Estimated by a model fitted to DFT

At the ML-estimated HSE06 level, the vacancy-Fe pair (Va_O–Fe_Hf) in monoclinic HfO2 shows a pair binding energy for (Fe_Hf-Va_O) (q = +2) from Fe_Hf (q = 0) + Va_O (q = +2) (positive if bound) of 0.55 eV.
According to ML-estimated HSE06, the P-F pair (P_Si–F_Si) in 4H-SiC has a pair binding energy for (F_Si-P_Si) (q = +3) from F_Si (q = +2) + P_Si (q = +1) (positive if bound) of -0.38 eV.